These calculated values have been blurred a little, so none is exact

compound & space group & case & functional & result \\
\hline
diamond & - & vacancy-mediated B_C (V_C partner) carrying total charge -2, unpaired electrons: 1 & approximate HSE06 & rate-limiting migration barrier (in all three dimensions) 3.64 eV \\
theta-Al2O3 & - & Ga occupying one Al site and Si at a site normally held by Al side by side & approximate HSE06 & energy gain upon Ga_Al(0) + Si_Al(+1) → Ga_Al–Si_Al(+1) -0.18 eV \\
HfZrO4 & Pc & La on the Zr site next to Sc replacing a Hf atom, an ordered alloy & approximate HSE06 & E(0/-2) − E_VBM 1.55 eV \\
β-Ga2O3 & - & one Li atom in place of a host Ga atom paired with the Sn_Ga substitutional defect at nearest-neighbour distance & approximate HSE06 & depth of the +2/+1 level below the CBM 3.21 eV \\
monoclinic ZrO2 & - & Ca on Zr's site next to Nb on Zr's site & approximate HSE06 & location of ε(-2/-3) above the valence band edge 5.18 eV \\
4H-silicon carbide & P63mc & carbon interstitial complexed with a vanadium atom occupying a silicon lattice site & approximate HSE06 hybrid DFT & pair binding energy ((vanadium_Si–C_i)^{+3} formed from vanadium_Si^{+1} + C_i^{+2}, energy released on pairing) 1.04 eV \\
HfO2 & Pca21 & nearest-neighbor pair of substitutional La on the Hf sublattice and La replacing a Hf atom & approximate HSE06 & binding energy (positive if they attract) (Fermi level at mid-gap) -0.03 eV \\
wurtzite GaN & - & nearest-neighbor pair of Fe at a Ga site and F at a N site & approximate HSE06 & neutral complex dissociation energy 1.34 eV \\